A fitted model's guesses for known or invented materials:

Within ML-DFT-r2SCAN, the Y-Ni-In compound YNi6In5 (space group Cmmm) is found to have a volume-normalized absorption cross section of a small nanosphere in water (400–700 nm) of 18.1 μm²/μm³.
Within ML-DFT-r2SCAN, Ni5TeSe (space group P-6m2) is found to have a volume-normalized absorption cross section of a small nanosphere in water (400–700 nm) of 19.0 μm²/μm³.
HfCu2Si2 (hafnium copper silicide) (space group P4/nmm) was studied in ML-DFT-r2SCAN, where its volume-normalized absorption cross section of a small nanosphere in water (400–700 nm) equals 11.2 μm²/μm³.
Within ML-DFT-r2SCAN, LuCuAl (space group P-62m) is found to have a volume-normalized absorption cross section of a small nanosphere in water (400–700 nm) of 16.7 μm²/μm³.
Within ML-DFT-r2SCAN, the Sr-Pt-Cu compound Sr5Pt5Cu2 (space group C2/m) is found to have a volume-normalized absorption cross section of a small nanosphere in water (400–700 nm) of 17.8 μm²/μm³.
Within ML-DFT-r2SCAN, Li3LuSb2 (space group P-3m1) is found to have a volume-normalized absorption cross section of a small nanosphere in water (400–700 nm) of 9.2 μm²/μm³.
Within ML-DFT-r2SCAN, the Au-Zn-Al compound Au2ZnAl2 (space group C2/c) is found to have a volume-normalized absorption cross section of a small nanosphere in water (400–700 nm) of 11.2 μm²/μm³.
Within ML-DFT-r2SCAN, Ti4AgSn4S10 (titanium silver tin sulfide) (space group F-43m) is found to have a volume-normalized absorption cross section of a small nanosphere in water (400–700 nm) of 14.7 μm²/μm³.
La4Hf6Zn3In4Pt2 (space group Fdd2) was studied in ML-DFT-r2SCAN, where its volume-normalized absorption cross section of a small nanosphere in water (400–700 nm) equals 16.5 μm²/μm³.
Within ML-DFT-r2SCAN, MgPt5P2 (magnesium platinum phosphide) (space group Immm) is found to have a volume-normalized absorption cross section of a small nanosphere in water (400–700 nm) of 15.4 μm²/μm³.
the La-Hf-Ga compound LaHfGa2 (space group Cmcm) was studied in ML-DFT-r2SCAN, where its volume-normalized absorption cross section of a small nanosphere in water (400–700 nm) equals 15.7 μm²/μm³.
Within ML-DFT-r2SCAN, Au3Ir (space group P2/m) is found to have a volume-normalized absorption cross section of a small nanosphere in water (400–700 nm) of 16.8 μm²/μm³.
Within ML-r²SCAN+rVV10, Ca2RhSb2 (calcium rhodium antimonide) (space group C2/m) is found to have a volume-normalized absorption cross section of a small nanosphere in water (400–700 nm) of 17.5 μm²/μm³.
Al9FeMo6Au8Se12 (space group R3m) was studied in ML-DFT-r2SCAN, where its volume-normalized absorption cross section of a small nanosphere in water (400–700 nm) equals 10.6 μm²/μm³.
SrYCo8B2 (strontium yttrium cobalt boride) (space group P6/mmm) was studied in ML-DFT-r2SCAN, where its volume-normalized absorption cross section of a small nanosphere in water (400–700 nm) equals 16.0 μm²/μm³.
Pt12Ge3Bi (space group Imm2) was studied in ML-DFT-r2SCAN, where its volume-normalized absorption cross section of a small nanosphere in water (400–700 nm) equals 10.5 μm²/μm³.
Within ML-DFT-r2SCAN, TiFeCoB8Mo (space group P-62m) is found to have a volume-normalized absorption cross section of a small nanosphere in water (400–700 nm) of 12.5 μm²/μm³.
Within ML-DFT-r2SCAN, Sr2MgAg (space group P4/mmm) is found to have a volume-normalized absorption cross section of a small nanosphere in water (400–700 nm) of 35.4 μm²/μm³.
Within ML-DFT-r2SCAN, the Zn-Cu-Ni-Pd compound ZnCu3Ni3Pd (space group Pm) is found to have a volume-normalized absorption cross section of a small nanosphere in water (400–700 nm) of 18.3 μm²/μm³.
Within ML-DFT-r2SCAN, the Zr-Pt-Al compound Zr2PtAl (space group P4/mmm) is found to have a volume-normalized absorption cross section of a small nanosphere in water (400–700 nm) of 17.2 μm²/μm³.
Within ML-DFT-r2SCAN, Sc3Ga4Al7 (space group C2/m) is found to have a volume-normalized absorption cross section of a small nanosphere in water (400–700 nm) of 10.0 μm²/μm³.
ScRu (space group Pm-3m) was studied in ML-DFT-r2SCAN, where its volume-normalized absorption cross section of a small nanosphere in water (400–700 nm) equals 15.3 μm²/μm³.
ZrPtFeSi2 (zirconium platinum iron silicide) (space group I-4m2) was studied in ML-DFT-r2SCAN, where its volume-normalized absorption cross section of a small nanosphere in water (400–700 nm) equals 15.0 μm²/μm³.
SrMg2Zn4Si12Pt19 (space group P1) was studied in ML-DFT-r2SCAN, where its volume-normalized absorption cross section of a small nanosphere in water (400–700 nm) equals 14.0 μm²/μm³.